Sr2VF7 [P2_1/c] by ML-r2SCAN+U => spacing of the two lowest conduction bands in the spin channel of the CBM 0.00 eV
FrCsLi2Sn2F12 [P312] by ML-r²SCAN => predicted E_g^dir 6.36 eV